Estimated by a model fitted to DFT

| Compound | Space group | System | Functional | Remark | Result |
|---|---|---|---|---|---|
| monoclinic ZrO2 | P21/c | vacancy of O next to a vacancy of O | estimated DFT-HSE06 | shallow levels aren't counted | (−/2−) level relative to the valence band maximum 5.05 eV |
| alpha-Al2O3 | - | K–O complex (K_Al–O_i) | ML-predicted DFT-HSE06 | shallow levels aren't counted | (−/2−) level relative to the valence band maximum 2.57 eV |
| 4H-CSi | No. 186 | Ca–F complex (Ca_Si–F_i) | ML-estimated DFT-HSE06 | shallow levels aren't counted | (−/2−) level relative to the valence band maximum 1.97 eV |
| wurtzite AlN | - | Te–vacancy complex (Te_N–V_Al) | ML-DFT-HSE06 | shallow levels aren't counted | (3+/2+) level relative to the valence band maximum 0.96 eV |
| C | Fd-3m | K on C's site next to interstitial H | surrogate DFT-HSE06 | shallow levels aren't counted | (2+/+) level relative to the valence band maximum 0.39 eV |
| Si2N2O | Cmc21 | Mn on Si's site next to a vacancy of O | surrogate DFT-HSE06 | shallow levels aren't counted | (+/0) level relative to the valence band maximum 1.62 eV |
| beta-Ga2O3 | No. 12 | La–C complex (La_Ga–C_i) | estimated DFT-HSE06 | shallow levels aren't counted | (2+/+) level relative to the valence band maximum 2.36 eV |
| diamond cubic Si | Fd-3m | interstitial H next to interstitial Na | ML-DFT-HSE06 | shallow levels aren't counted | (2+/0) level relative to the valence band maximum 0.14 eV |
| beta-Si3N4 | P63/m | Y on Si's site next to Zr on Si's site | estimated DFT-HSE06 | shallow levels aren't counted | (+/0) level relative to the valence band maximum 0.32 eV |
| m-HfO2 | - | Sn–Co complex (Sn_Hf–Co_i) | ML-estimated DFT-HSE06 | shallow levels aren't counted | (2−/3−) level relative to the valence band maximum 5.38 eV |
| alpha-quartz GeO2 | P3121 | Ca on Ge's site next to Ti on Ge's site | ML-DFT-HSE06 | shallow levels aren't counted | (−/2−) level relative to the valence band maximum 2.91 eV |
| wurtzite GaN | - | Ca–Sr complex (Ca_Ga–Sr_Ga) | surrogate DFT-HSE06 | shallow levels aren't counted | acceptor ionization energy (0/−) 0.71 eV |
| h-BN | No. 194 | Na–O complex (Na_B–O_i) | ML-estimated DFT-HSE06 | shallow levels aren't counted | acceptor ionization energy (0/−) 1.94 eV |
| zinc-blende InP | No. 216 | Ga–O complex (Ga_P–O_P) | ML-DFT-HSE06 | shallow levels aren't counted | acceptor ionization energy (0/−) 0.86 eV |
| quartz (O2Si) | No. 154 | Na–O complex (Na_i–O_i) | surrogate DFT-HSE06 | shallow levels aren't counted | (+/0) level relative to the valence band maximum 2.76 eV |
| ordered Hf0.5Zr0.5O2 | No. 7 | C–Ta complex (C_Zr–Ta_Hf), ordered arrangement of the alloy atoms | estimated DFT-HSE06 | shallow levels aren't counted | (+/−) level relative to the valence band maximum 4.2 eV |
| MgO | No. 225 | Cu–S complex (Cu_Mg–S_O) | ML-predicted DFT-HSE06 | shallow levels aren't counted | (3+/+) level relative to the valence band maximum 0.39 eV |
| bixbyite In2O3 | - | vacancy–Cl complex (V_O–Cl_i) | ML-predicted DFT-HSE06 | shallow levels aren't counted | (3+/2+) level relative to the valence band maximum 2.02 eV |